Surrogate-model predictions for known or invented materials (not simulated directly).

At the ML-DFT (r2SCAN) level, HgSr2O3 (Cc) (T/K = 300) shows a wavenumber below which vibrational modes carry 90% of the heat current of 120 cm⁻¹.
At the ML-DFT (r2SCAN) level, PdHgTeO6 (P-31c) (T/K = 300) shows a wavenumber below which vibrational modes carry 90% of the heat current of 237 cm⁻¹.
At the ML-r²SCAN+U level, Tm2O3 (Pbcn) (at 300 K) shows a wavenumber below which vibrational modes carry 90% of the heat current of 136 cm⁻¹.
According to ML-DFT (r2SCAN), Nd3UO9B (P63) (T/K = 300) has a wavenumber below which vibrational modes carry 90% of the heat current of 137 cm⁻¹.
According to ML-r²SCAN+rVV10, SrTm2S4 (Pnma) (at 300 K) has a wavenumber below which vibrational modes carry 90% of the heat current of 109 cm⁻¹.
At the ML-DFT (r2SCAN) level, Sc4C7 (P21/c) (T/K = 300) shows a wavenumber below which vibrational modes carry 90% of the heat current of 225 cm⁻¹.
At the ML-DFT (r2SCAN) level, Zn4P2BrCl (I-42m) (at 300 K) shows a wavenumber below which vibrational modes carry 90% of the heat current of 159 cm⁻¹.
At the ML-DFT (r2SCAN) level, TlCr2S4 (C2/m) (T/K = 300) shows a wavenumber below which vibrational modes carry 90% of the heat current of 214 cm⁻¹.
According to ML-DFT (r2SCAN), Pb4Eu4Na5O16F (I-4) (T/K = 300) has a wavenumber below which vibrational modes carry 90% of the heat current of 160 cm⁻¹.
According to ML-DFT (r2SCAN), BeLi2HS4 (I-42m) (T/K = 300) has a wavenumber below which vibrational modes carry 90% of the heat current of 176 cm⁻¹.
At the ML-DFT (r2SCAN) level, PdBa2O4 (Pbam) (T/K = 300) shows a wavenumber below which vibrational modes carry 90% of the heat current of 190 cm⁻¹.
At the ML-DFT (r2SCAN) level, Si3P4 (P-43m) (at 300 K) shows a wavenumber below which vibrational modes carry 90% of the heat current of 207 cm⁻¹.
At the ML-r²SCAN+U level, In3WO6 (R3) (at 300 K) shows a wavenumber below which vibrational modes carry 90% of the heat current of 115 cm⁻¹.
According to ML-DFT (r2SCAN), CrAl3Mg3B3N10 (Pmn21) (T/K = 300) has a wavenumber below which vibrational modes carry 90% of the heat current of 274 cm⁻¹.
According to ML-DFT (r2SCAN), Sc2Si4O11 (C2/c) (at 300 K) has a wavenumber below which vibrational modes carry 90% of the heat current of 307 cm⁻¹.
According to ML-r²SCAN+rVV10, CsPo3 (P21/m) (T/K = 300) has a wavenumber below which vibrational modes carry 90% of the heat current of 63.9 cm⁻¹.